Approximate values from a learned model for real and hypothetical materials (not simulated directly):

| crystal | space group | system | functional | result |
|---|---|---|---|---|
| Sn (tin) | P6/mmm | dilute limit of Mo doping | ML-r²SCAN | ΔH_sol (elemental solute reference) 2.43 eV |
| ReTcS₄ (111̄) | P1̄ | - | ML-r2SCAN+rVV10 | surface energy 0.55 J/m² |
| BaLaIn | Pmmn | - | ML-r²SCAN | incompressibility 24.0 GPa |
| Fe3Ru7 | C2/m | (001) surface | ML-r2SCAN+rVV10 | vacuum work function 4.57 eV |